Surrogate-model predictions (not calculations):

crystal	symmetry	theory	result
Sn5Rb6I6F10	C2/m	ML-r2SCAN+rVV10	hydrostatic pressure coefficient of the energy gap -96 meV/GPa
InAg4Cl7	P2_1	ML-r2SCAN shifted to the HSE06 gap	birefringence value (Δn) at λ = 589 nm 0.032
RuIr8Zn7LaCa7	Imma	ML-r²SCAN	interband contribution to ε_2 at 1.25 eV 34.7
CuCrSc	P4/nmm	ML-r²SCAN	33 component of the elastic stiffness tensor in Voigt notation 155 GPa